Machine-learning estimates, not calculations

Compound	Theory	Remark	Work of separation [J/m^2]
BaAu2P4(001) [Fddd] with a PrH2(111) [Fm-3m] overlayer	ML-predicted r2SCAN+rVV10	this method failed a lab check: work of separation	1.6
TaB2(10-11) [P6/mmm] with a Fe(110) [Im-3m] overlayer	ML-predicted r2SCAN+rVV10	-	3.9
Co(0001) in contact with Ca-terminated CaSnO3(010)	ML-predicted r2SCAN+rVV10	this method failed a lab check: a work of adhesion's change between two substrates	1.2
ZnSe(100) [F-43m] with a NaBr(100) [Fm-3m] overlayer	ML-predicted r2SCAN+rVV10	-	0.4
CdSe(11-20) [P63mc] with a ZrS(001) [P4/nmm] overlayer	ML-predicted r2SCAN+rVV10	this method failed a lab check: work of separation	0.6
P63/mmc Ru(0001) on R-3m B(10-11)	ML-predicted r2SCAN+rVV10	this method failed a lab check: work of separation	4.4
Ba3SiO5(001) [I4/mcm] with a ZrN(100) [Fm-3m] overlayer	ML-predicted r2SCAN+rVV10	this method failed a lab check: work of separation	1.1
Tl2PtCl6(111) [Fm-3m] with a Zn(0001) [P63/mmc] overlayer	ML-predicted r2SCAN+rVV10	this method failed a lab check: work of separation	0.6
ZnGeP2(100) [I-42d] with a CaGeN2(100) [I-42d] overlayer	ML-predicted r2SCAN+rVV10	-	1.9
ScAl3(111) [Pm-3m] with a V3B4(001) [Immm] overlayer	ML-predicted r2SCAN+rVV10	-	3.8
LiC(112) [Immm] with a SrSn(001) [Cmcm] overlayer	ML-predicted r2SCAN+rVV10	this method failed a lab check: work of separation	0.7
P63/mcm Zr5Al3C(10-10) on Pnma NdScO3(100)	ML-predicted r2SCAN+rVV10	this method failed a lab check: work of separation	2.1
P4/mbm Mo3B2(201) on Fm-3m ThGe(100)	ML-predicted r2SCAN+rVV10	-	2.9
NaRhO2(10-14) [R-3m] with a Ba2In2O5(100) [Ima2] overlayer	ML-predicted r2SCAN+rVV10	-	1.7
La(001) in contact with Ru-terminated RuSi(111)	ML-predicted r2SCAN+rVV10	this method has passed no lab check, and failed one on pairs that react	3.8
WS2(0001) [P63/mmc] with a Sb(0001) [R-3m] overlayer	ML-predicted r2SCAN+rVV10	this method failed a lab check: work of separation	0.3
RbSmO2(0001) [R-3m] with a LaGa2(0001) [P6/mmm] overlayer	ML-predicted r2SCAN+rVV10	this method failed a lab check: work of separation	0.7
BaSnO3(100) [Pm-3m] with a Sr2Nb5O9(001) [P4/mmm] overlayer	ML-predicted r2SCAN+rVV10	this method failed a lab check: work of separation	3.4
BaCu2S2(001) [Pnma] with a CaI2(0001) [P-3m1] overlayer	ML-predicted r2SCAN+rVV10	-	0.3
InTe(100) [Fm-3m] with a Ta2AlC(0001) [P63/mmc] overlayer	ML-predicted r2SCAN+rVV10	-	2.6
Ba2PdF6(111) [Cmce] with a HfB2(11-20) [P6/mmm] overlayer	ML-predicted r2SCAN+rVV10	this method failed a lab check: work of separation	1.5
KErS2(0001) [R-3m] with a CaPdF6(10-11) [R-3] overlayer	ML-predicted r2SCAN+rVV10	-	1.2
Sr3SiO(010) [Pnma] with a NbC(100) [Fm-3m] overlayer	ML-predicted r2SCAN+rVV10	this method failed a lab check: work of separation	1.1
TaS2(0001) [P63/mmc] with a NbSi2(0001) [P6222] overlayer	ML-predicted r2SCAN+rVV10	-	1.4
Ni2Si(100) [Pnma] with a Sr(0001) [P63/mmc] overlayer	ML-predicted r2SCAN+rVV10	-	2.6
Fm-3m Rh(100) on Fd-3m Ge(100)	ML-predicted r2SCAN+rVV10	this method failed a lab check: work of separation	3.3
AgMg(110) in contact with CaO(001)	ML-predicted r2SCAN+rVV10	this method failed a lab check: a work of adhesion's change between two substrates	0.7
I41/amd Sn(110) on Fm-3m Pd(111)	ML-predicted r2SCAN+rVV10	-	3.1
MgGeAs2(100) [I-42d] with an YGe(111) [Cmcm] overlayer	ML-predicted r2SCAN+rVV10	this method failed a lab check: work of separation	1.6
ZnWO4(110) [P2/c] with an Al(110) [Fm-3m] overlayer	ML-predicted r2SCAN+rVV10	this method failed a lab check: work of separation	1.7
P6/mmm YSi2(10-10) on P21/m HfSe3(001)	ML-predicted r2SCAN+rVV10	this method failed a lab check: work of separation	0.4
Cmcm TaB(111) on Fd-3m LaRh2(100)	ML-predicted r2SCAN+rVV10	-	3.8